Rough figures, taken from calculations and perturbed at random

Formula	Space group	System	Method	Remark	Result
quartz (silicon dioxide)	P3221	aluminum–aluminum defect pair (AlSi–AlSi)	approximate HSE06 hybrid DFT	-	transition level ε(−/2−) measured from the VBM 2.81 eV
gallium(III) nitride	-	fluorine–lithium defect pair (F(i)–Li(Ga))	approximate HSE06 hybrid DFT	Li_Ga–F_i(+1) can rearrange into a lower defect; Li_Ga–F_i can rearrange into a lower defect; F_i can rearrange into a lower defect	Eb (positive means attraction) for Fermi level at the valence band maximum 2.06 eV
elemental silicon	-	tin–gold defect pair (SnSi–AuSi)	approximate HSE06 hybrid DFT	-	Eb (positive means attraction) for (Au(Si)-Sn(Si))[−] formed from Au(Si)[−] + Sn(Si)[0] -0.05 eV
baddeleyite (zirconium oxide)	-	titanium–calcium defect pair (TiZr–CaZr)	approximate HSE06 hybrid DFT	-	transition level ε(2−/3−) measured from the VBM 4.39 eV
monoclinic HfO2	P21/c	C on O's site next to Ca on Hf's site	approximate HSE06 hybrid DFT	the host may rearrange around C_O–Ca_Hf(+4); the host may rearrange around C_O(+6); C_O(+6) may not be converged	Eb (positive means attraction) for (C(O)-Ca(Hf))[4+] formed from C(O)[6+] + Ca(Hf)[2−] 3.55 eV
beta-Ga2O3	C2/m	Fe on Ga's site next to Zn on Ga's site	approximate HSE06 hybrid DFT	-	transition level ε(2+/+) measured down from the CBM 3.63 eV
indium gallium zinc oxide	P2/m	fluorine–tin defect pair (F(i)–Sn(In)), an ordered alloy	approximate HSE06 hybrid DFT	Sn_In–F_i(+1) is lower with its parts further apart; the host may rearrange around Sn_In–F_i(+1); Sn_In–F_i can rearrange into a lower defect; F_i can rearrange into a lower defect	Eb (positive means attraction) for (Sn(In)-F(i))[+] formed from Sn(In)[+] + F(i)[0] -0.15 eV
indium(III) phosphide	-	migration of the S(P)–V(P) pair, doubly positive	approximate r2SCAN meta-GGA	The guest and the vacancy have formal charges of one sign, so they may repel, and be kept together only by the definition	3D migration energy barrier Em 2.37 eV